Surrogate-model predictions

With ML-predicted r2SCAN+rVV10, we obtain for TiGa3(101) grown on Pb(110) an ideal work of separation of 1.6 J m-2.

With ML-predicted r2SCAN+rVV10, we obtain for Ir2Si(010) grown on RbIO3(11-20) (remark: this method failed a lab check: work of separation) an ideal work of separation of 1.06 J m-2.

With ML-predicted r2SCAN+rVV10, we obtain for CaMoO4(101) grown on SrWO4(101) an ideal work of separation of 1.21 J m-2.

With ML-predicted r2SCAN+rVV10, we obtain for YAg(111) grown on Ti3AlN(111) an ideal work of separation of 2.65 J m-2.

Calculations on NiAl(111) grown on Ag2SeO4(001) with ML-predicted r2SCAN+rVV10 (remark: this method failed a lab check: work of separation) yield an ideal work of separation of 2.93 J m-2.

Calculations on TbZn(100) grown on Zr3O(10-11) with ML-predicted r2SCAN+rVV10 yield an ideal work of separation of 3.05 J m-2.

Calculations on Ba3SnO(100) grown on Ti3AlN(110) with ML-predicted r2SCAN+rVV10 yield an ideal work of separation of 2.05 J m-2.

Calculations on Gd2BiO2(001) grown on Al5C3N(0001) with ML-predicted r2SCAN+rVV10 (remark: this method failed a lab check: work of separation) yield an ideal work of separation of 1.49 J m-2.